Estimates, from a fitted model

Columns: ML-estimated work function Φ [eV]; ML-estimated thermal conductivity k [W/(cm K)]; ML-estimated formation enthalpy [eV/atom]; ML-estimated Young's modulus [GPa]; ML-estimated characteristic Debye temperature [K]
In₄Pd₉: 4.51 0.43 -0.57 120 247
CeP₆.₁₆N₀.₀₄ (Pm3̄m, cubic): 4.12 0.036 -0.54 79 340
In₅H₇S: 4.05 0.028 0.04 30 197
Nd₀.₉₈La₀.₀₂B₅.₈₇ (Pm3̄m, cubic): 3.11 0.71 -0.50 260 682
Mg0.84Al0.16B2: 3.79 0.9 -0.22 270 1008
antimony nitride: 4.73 0.12 0.20 100 305
ZnIn6Te10: 5.19 0.013 -0.44 38 170
Y₀.₈Ca₀.₂B₆: 4.43 0.34 -0.43 210 752
Os0.9Mg0.1: 4.79 0.48 -0.02 490 399
La0.8Ca0.2B6: 2.64 0.65 -0.50 300 773
Zr₂CuBiSe₆ (P3̄1c, trigonal): 5.18 0.010 -0.99 52 197
NaH6C3N4Cl: 4.99 0.018 -0.20 20 304
FePS₄ (C2/m, monoclinic): 4.96 0.039 -0.44 46 267
ZnEr₂Se₄: 4.74 0.020 -1.73 66 223
BaCr0.99Cu0.01O4: 5.02 0.025 -2.49 41 263
La₀.₁₉Sr₀.₈₁B₆ (Pm3̄m, cubic): 2.69 0.16 -0.45 280 809
SnBi₂Te₂Se₂: 5.13 0.0061 -0.32 49 163
BaSnH₅I₃N₂: 4.44 0.0076 -0.72 19 145
Mo₅Y₆: 3.29 0.12 0.02 80 234
GeSb₂Se₄: 5.32 0.0074 -0.29 53 204
K₂SeI₆: 5.12 0.0050 -0.69 15 113
Pb₄Pd: 3.87 0.17 -0.14 43 130
Hf₂Co₁₂As₇: 4.50 0.020 -0.43 190 361
InPt₂: 4.77 0.14 -0.49 160 228
CeC: 1.99 0.11 -0.47 100 286
Zr₅Al₂.₈₁Si₀.₁₉: 3.85 0.067 -0.50 150 351
Ni3O3S: 5.46 0.09 -1.10 150 450
TbTeBr: 4.70 0.014 -1.82 37 161
Ga₁.₇₅Sb₀.₂₅Te₂.₅Se₀.₅: 4.96 0.010 -0.47 42 187
GaSiTe: 4.83 0.11 -0.36 57 234
CuSr: 2.66 0.50 -0.06 26 173
Tb₃.₉₁Yb₁.₀₉Ge₄: 3.34 0.028 -0.95 110 257